* RuAl(110) on 4H-structured SiC(10−10): ML-r²SCAN+rVV10 with HSE06 band edges Schottky barrier Φ_n 1.75 eV
* tetragonal Pd6LaLiB (P42/mmc, #131), (112)-oriented surface: ML-r2SCAN E_vac − E_F 3.93 eV
* SnMoO4 (Pnna), (010) surface: ML-r2SCAN E_surf 0.27 J/m^2
* Os(0001)/1L WSi2N4 contact: ML-r²SCAN+rVV10 ideal work of separation (unrelaxed) 0.45 J/m^2